Estimates from a network trained on simulations for materials that may not exist

formula  symmetry  case  method  remark  formation energy with Fermi level in mid gap [eV]
BaSr2O3  P-3m1  Y on Sr's site, in the growth that favours it most  ML-r2SCAN with HSE06 band edges  further charges may be stable  -1.62
Bi11GaF36  C2  F vacancy, in the growth that favours it most  ML-r2SCAN with HSE06 band edges  further charges may be stable  0.00